Estimated by a model fitted to DFT

estimated r²SCAN+rVV10 gives tetragonal CdSiAs<sub>2</sub>(110) deposited on cubic Li<sub>2</sub>Te(111) a separation work of 0.31 J/m^2.
estimated r²SCAN+rVV10 predicts that the Al<sub>2</sub>O<sub>3</sub>(100) (β-gallia type)/Na(110) interface (remark: this method failed a lab check: a work of adhesion's change between two substrates) has an ideal work of separation (W<sub>sep</sub>) of 0.42 J/m^2.
estimated r²SCAN+rVV10 gives fcc Au(100) deposited on delafossite PtCoO<sub>2</sub>(0001) a separation work of 4.01 J/m^2.
estimated r²SCAN+rVV10 predicts that tetragonal Ba<sub>2</sub>SnO<sub>4</sub>(001) deposited on orthorhombic SiSe<sub>2</sub>(010) has a separation work of 0.25 J/m^2.
estimated r²SCAN+rVV10 predicts that the molybdite-type MoO<sub>3</sub>(100)/Cd(0001) interface (remark: this method failed a lab check: a work of adhesion's change between two substrates) has an ideal work of separation (W<sub>sep</sub>) of 0.61 J/m^2.
estimated r²SCAN+rVV10 predicts that Heusler Co<sub>2</sub>MnGe(110) deposited on tetragonal Sn(100) has a separation work of 2.26 J/m^2.
estimated r²SCAN+rVV10 gives the FeB-type TiSi(210)/CuPd(110) interface (remark: this method has passed no lab check, and failed one on pairs that react) an ideal work of separation (W<sub>sep</sub>) of 3.69 J/m^2.
estimated r²SCAN+rVV10 gives rhombohedral Ni<sub>3</sub>Se<sub>2</sub>(10-11) deposited on β′-TaRu(111) a separation work of 2.93 J/m^2.
estimated r²SCAN+rVV10 gives hexagonal Co(0001) deposited on orthorhombic SrCaSn(001) (remark: this method failed a lab check: work of separation) a separation work of 1.96 J/m^2.
estimated r²SCAN+rVV10 predicts that cubic HfN(100) deposited on cubic TiPtSn(110) (remark: this method failed a lab check: work of separation) has a separation work of 2.38 J/m^2.
estimated r²SCAN+rVV10 gives hexagonal Nd(0001) deposited on monoclinic Y<sub>2</sub>Si<sub>2</sub>O<sub>7</sub>(110) (remark: this method failed a lab check: work of separation) a separation work of 1.1 J/m^2.
estimated r²SCAN+rVV10 predicts that tetragonal LiOH(001) deposited on cubic BaO(100) has a separation work of 0.66 J/m^2.
estimated r²SCAN+rVV10 gives rhombohedral As(0001) deposited on orthorhombic Zr<sub>3</sub>AlN(021) a separation work of 2 J/m^2.
estimated r²SCAN+rVV10 gives Pd(111) on LiCl(001) (rock salt structure) (remark: this method failed a lab check: a work of adhesion's change between two substrates) an ideal work of separation (W<sub>sep</sub>) of 0.58 J/m^2.
estimated r²SCAN+rVV10 predicts that rhombohedral NiS(11-20) deposited on rhombohedral ZnTiO<sub>3</sub>(10-14) (remark: this method failed a lab check: work of separation) has a separation work of 0.59 J/m^2.
estimated r²SCAN+rVV10 gives monoclinic BiO<sub>2</sub>(100) deposited on monoclinic TiS<sub>3</sub>(001) a separation work of 0.24 J/m^2.
estimated r²SCAN+rVV10 gives fcc Pb(111) deposited on marcasite-type CuSe<sub>2</sub>(010) a separation work of 0.67 J/m^2.
estimated r²SCAN+rVV10 gives Pm-3m LaPb3(100) on I4/mcm W2B(001) a separation work of 2.6 J/m^2.
estimated r²SCAN+rVV10 gives hexagonal BeO(10-10) deposited on orthorhombic BaB<sub>2</sub>Se<sub>6</sub>(001) a separation work of 0.3 J/m^2.
estimated r²SCAN+rVV10 predicts that hexagonal Zr<sub>5</sub>Si<sub>3</sub>(10-11) deposited on hexagonal NbAu<sub>2</sub>(10-10) has a separation work of 4.1 J/m^2.
estimated r²SCAN+rVV10 predicts that cubic Mg<sub>3</sub>NF<sub>3</sub>(100) deposited on cubic BaSnO<sub>3</sub>(100) has a separation work of 3.17 J/m^2.
estimated r²SCAN+rVV10 gives hcp Tl(10-10) deposited on rhombohedral ZnSnF<sub>6</sub>(01-12) (remark: this method failed a lab check: work of separation) a separation work of 0.57 J/m^2.
estimated r²SCAN+rVV10 predicts that trigonal ZrTe<sub>2</sub>(0001) deposited on rhombohedral Pt<sub>3</sub>Te<sub>4</sub>(0001) has a separation work of 0.45 J/m^2.
estimated r²SCAN+rVV10 gives cubic Pd<sub>3</sub>Sn(100) deposited on tetragonal CdZnTe<sub>2</sub>(001) [zincblende (100)] (remark: this method failed a lab check: work of separation) a separation work of 1.73 J/m^2.
estimated r²SCAN+rVV10 gives orthorhombic Cu<sub>3</sub>Sn(001) deposited on rhombohedral GeSb<sub>2</sub>Te<sub>4</sub>(0001) (remark: this method failed a lab check: work of separation) a separation work of 0.46 J/m^2.
estimated r²SCAN+rVV10 predicts that antiperovskite Ti<sub>3</sub>AlN(100) deposited on bcc Na(100) has a separation work of 0.9 J/m^2.
estimated r²SCAN+rVV10 gives orthorhombic NiSi(111) deposited on tetragonal LaCuOSe(101) (remark: this method failed a lab check: work of separation) a separation work of 1.52 J/m^2.
estimated r²SCAN+rVV10 gives bcc W(110) deposited on rhombohedral RbNdO<sub>2</sub>(10-14) (remark: this method failed a lab check: work of separation) a separation work of 1.09 J/m^2.
estimated r²SCAN+rVV10 gives fcc Ag(110) deposited on orthorhombic Sc<sub>2</sub>S<sub>3</sub>(001) (remark: this method failed a lab check: work of separation) a separation work of 0.92 J/m^2.
estimated r²SCAN+rVV10 gives Pm-3n Nb3Ge(111) on P63/mmc Sr(10-10) a separation work of 1.94 J/m^2.
estimated r²SCAN+rVV10 gives antifluorite Rh<sub>2</sub>P(110) deposited on bcc K(110) a separation work of 1.23 J/m^2.
estimated r²SCAN+rVV10 gives fcc Th(111) deposited on tetragonal MoSi<sub>2</sub>(001) a separation work of 3.44 J/m^2.